Crystal  Symmetry  Functional  Debye temperature [K]
Sr₄AlInSb₂O₁₂  P2₁/c, monoclinic  ML-DFT (r2SCAN)  540
La2Ir4YSb3  P-4m2  ML-DFT (r2SCAN)  209
Mg3BiO  Pm-3m  ML-r2SCAN+rVV10  272
TiIn₁₆Co₄N₃  P3m1, trigonal  ML-DFT (r2SCAN)  261
Nb₅Te₈  C2/m, monoclinic  ML-r2SCAN+rVV10  240
ThCd₃P₂Se₂  R3m, rhombohedral  ML-DFT (r2SCAN)  212
SnBe₃  R3̄m, rhombohedral  ML-DFT (r2SCAN)  509
Y₄V₃Ga₆Si₆Mo₂  P3m1, trigonal  ML-DFT (r2SCAN)  479
Zr₄N  Pm3̄m, cubic  ML-DFT (r2SCAN)  413
NaGaCr4Se8  Pmmm  ML-DFT (r2SCAN)  266
LaPd2Ag3  P6/mmm  ML-DFT (r2SCAN)  248
La₃Pd₂CuIn₃  P6̄2m, hexagonal  ML-DFT (r2SCAN)  225